Cu host with Se solute at T = 650 K / ML-DFT-r2SCAN / free energy of segregation to grain boundaries: -0.81 eV
Zr2Se5S (space group Pm), carriers: electrons / ML-HSE06 with spin-orbit coupling where it matters, over all directions / mean electron mass: 0.46 electron masses
Gd3ScO6 (space group Cmc21), Sc and Gd on each other's sites, charge: 0 / ML-DFT-r2SCAN / energy to exchange two nearby atoms: 0.61 eV
Ge3AsP2 (space group C2/m), P on Ge's site / ML-r2SCAN+rVV10 with HSE06 band edges (remark: further charges may be stable) / transition level above valence band (+1/0): 0.93 eV
K2CrNpTe4 (space group P2/m) / ML-r2SCAN+rVV10 / hole mass: 0.94 m_e
cubic PdCu3(110)/cubic CdSe(110) interface / ML-r2SCAN+rVV10 (remark: this method failed a lab check) / work of separation: 1.60 J/m²
amorphous Te71Ta25Nb4 oxide / ML-r2SCAN+rVV10 (remark: a learned potential made the glass) / formation energy: -1.70 eV/atom
Zn4Sn2Ru9 (space group Pmmn) / ML-DFT-r2SCAN / plasma frequency: 3.11 eV